Surrogate-model predictions for materials that may not exist (not first-principles results):

* Si3BN5 [P-3]: ML-r²SCAN hole mass 1.61 m_e